Estimates, from a fitted model

For each compound: ML-estimated cell parameter a [ångströms]; ML-estimated elastic modulus E [GPa]
P4/mmm ErLa2BrO4: 3.993 98
Im-3 LaCr4As12: 9.02 155
R-3m NaPrO2: 3.809 117
R-3m Zr0.96Ti0.04ClO0.43: 5.144 82
P4/nmm CdHBr: 4.401 22.4
I4/mmm PrB2Si2: 3.929 209
I4mm SrRuSi3: 4.400 138
I4/mmm Ba3Pb16O4: 5.870 44.7